Estimated by a model fitted to DFT

ML-r²SCAN+rVV10 gives hexagonal vanadium aluminum carbide (0001) on hexagonal Hf5Si3(0001) an interfacial work of separation of 4.6 J m⁻².
ML-r²SCAN+rVV10 predicts that gold(001) bonded to B-terminated yttrium diboride (0001) (remark: this method has passed no lab check, and failed one on pairs that react) has an interfacial work of separation of 3.3 J m⁻².
ML-r²SCAN+rVV10 predicts that L10 platinum manganese (110) on orthorhombic hafnium disilicide (010) has an interfacial work of separation of 3.7 J m⁻².
ML-r²SCAN+rVV10 gives monoclinic vanadium pentoxide (001) on hexagonal CaAgAs(0001) an interfacial work of separation of 1.6 J m⁻².
ML-r²SCAN+rVV10 predicts that rutile ruthenium dioxide (101) on fcc nickel(110) has an interfacial work of separation of 2.6 J m⁻².
ML-r²SCAN+rVV10 predicts that orthorhombic platinum silicide (100) on orthorhombic ditungsten carbide (010) has an interfacial work of separation of 4.1 J m⁻².
ML-r²SCAN+rVV10 predicts that orthorhombic Ir3Si4(100) on perovskite calcium stannate (010) (remark: this method failed a lab check: work of separation) has an interfacial work of separation of 2.8 J m⁻².
ML-r²SCAN+rVV10 predicts that hexagonal iron monostannide (20-21) on rhombohedral RbSmSe2(10-14) (remark: this method failed a lab check: work of separation) has an interfacial work of separation of 0.8 J m⁻².
ML-r²SCAN+rVV10 predicts that fluorite-type PtIn2(110) on cubic Pd16S7(110) has an interfacial work of separation of 2.5 J m⁻².
ML-r²SCAN+rVV10 predicts that iridium(111) bonded to nickel monosilicide (011) (remark: this method has passed no lab check, and failed one on pairs that react) has an interfacial work of separation of 4.2 J m⁻².
ML-r²SCAN+rVV10 gives pyrite-type copper disulfide (110) on orthorhombic strontium stannate (001) (remark: this method failed a lab check: work of separation) an interfacial work of separation of 1.3 J m⁻².
ML-r²SCAN+rVV10 predicts that P63/mmc Cd(0001) on I41/amd Sn(100) has an interfacial work of separation of 0.9 J m⁻².
ML-r²SCAN+rVV10 predicts that CrB-type nickel monoboride (111) on trigonal hafnium disulfide (0001) (remark: this method failed a lab check: work of separation) has an interfacial work of separation of 0.4 J m⁻².
ML-r²SCAN+rVV10 gives cubic TmAu(100) on A15 Nb3Au(110) an interfacial work of separation of 3.7 J m⁻².
ML-r²SCAN+rVV10 gives hexagonal tantalum disulfide (0001) on rhombohedral Ba3Nb2O8(0001) (remark: this method failed a lab check: work of separation) an interfacial work of separation of 0.4 J m⁻².
ML-r²SCAN+rVV10 gives MAX-phase Ti2AlN(0001) on tetragonal CoGa3(111) an interfacial work of separation of 4.1 J m⁻².
ML-r²SCAN+rVV10 gives cubic carbon(110) on orthorhombic disilicon dinitride oxide (110) an interfacial work of separation of 2.7 J m⁻².
ML-r²SCAN+rVV10 predicts that P4/nmm BaHCl(001) on Fdd2 Ba3P4(010) has an interfacial work of separation of 0.3 J m⁻².
ML-r²SCAN+rVV10 gives tetragonal V8N(100) on fcc cobalt(110) an interfacial work of separation of 5.5 J m⁻².
ML-r²SCAN+rVV10 gives hexagonal Mo2GaC(0001) on tetragonal Y2BiO2(101) an interfacial work of separation of 2.2 J m⁻².
ML-r²SCAN+rVV10 predicts that P63/mmc Mg(0001) on Fm-3m ScN(100) (remark: this method failed a lab check: work of separation) has an interfacial work of separation of 0.8 J m⁻².
ML-r²SCAN+rVV10 predicts that rock-salt PaAs(100) on sulvanite-type copper tantalum telluride (100) (remark: this method failed a lab check: work of separation) has an interfacial work of separation of 1.3 J m⁻².
ML-r²SCAN+rVV10 gives Mo(110) on B-ended ScB2(0001) (aluminium diboride structure) (remark: this method has passed no lab check, and failed one on pairs that react) an interfacial work of separation of 6.1 J m⁻².
ML-r²SCAN+rVV10 predicts that tetragonal Zr2Ni(110) on orthorhombic distrontium germanide (100) (remark: this method failed a lab check: work of separation) has an interfacial work of separation of 1.8 J m⁻².